{"formula": "YZn5", "sg": "Cm", "xc": "ML-r²SCAN", "bulk resistivity times mean free path along the axis where the product is largest [×10⁻¹⁶ Ω m²]": 21}
{"formula": "NiFe2SiO6", "sg": "Pbca", "xc": "ML-r2SCAN+U and HSE06", "highest infrared intensity among the vibrational modes [km/mol]": 1077}
{"formula": "Zn2Ge2As3P", "sg": "C2", "xc": "ML-r²SCAN", "energy spacing of the two uppermost valence bands [eV]": 0.03}
{"formula": "CaBiO(VO4)", "sg": "P-1", "case": "at 300 K", "xc": "ML-r²SCAN", "lattice contribution to the thermal diffusivity [mm²/s]": 1.3}